Machine-learning estimates, not calculations

We ran ML-estimated r2SCAN+rVV10 on Rh(110) deposited on K2PtS2(011) (remark: this method failed a lab check: work of separation) and found that its work of separation W_sep is 1.27 J m-2.
When Na(110) deposited on La2O2Te(103) is calculated with ML-estimated r2SCAN+rVV10 (remark: this method failed a lab check: work of separation), the work of separation W_sep is 0.54 J m-2.